Calculated results with some random noise added

Task: estimate the approximate HSE06 result for zinc hopping via vacancies in Y2O3 (Ia-3) (bixbyite, on Y's site, paired with a vacancy of Y, charge -4) (remark: The guest and the vacancy have formal charges of one sign, so they may repel, and be kept together only by the definition).
Answer: migration enthalpy (in all three dimensions) 2.67 eV

Task: estimate the approximate r2SCAN result for Mg atom at an interstitial site in charge state +2 in anatase TiO2.
Answer: diffusion barrier (in all three dimensions) 0.57 eV

Q: What does approximate r2SCAN give for interstitially diffusing As in the -1 charge state in bixbyite Sc2O3?
A: The migration enthalpy (in all three dimensions) is 1.45 eV.

Q: What does approximate r2SCAN give for Cl on interstitial sites [-1] in zinc-blende CdTe?
A: The migration barrier (in all three dimensions) is 1.06 eV.

Task: estimate the approximate r2SCAN result for F_O bound to a nearest-neighbour O vacancy in charge state +3 in rock-salt MgO (remark: The guest and the vacancy have formal charges of one sign, so they may repel, and be kept together only by the definition).
Answer: migration barrier (in all three dimensions) 1.43 eV

Q: What does approximate r2SCAN give for interstitial Br atoms in the +1 charge state in diamond?
A: The migration barrier (in all three dimensions) is 5.4 eV.

Task: estimate the approximate r2SCAN result for interstitially diffusing Si, q = 0 in LaAlO3 (rhombohedral) (remark: r2SCAN's barrier changed by -0.34 eV from the smaller supercell to the larger, so it may not be converged in the cell's size).
Answer: energy barrier for diffusion (excluding formation) (in all three dimensions) 1.34 eV

Q: What does approximate HSE06 give for the 0 state of Ge in interstitial configuration in HfZrO4 (ordered ferroelectric)?
A: The migration barrier (along [0 0 1]) is 1.09 eV.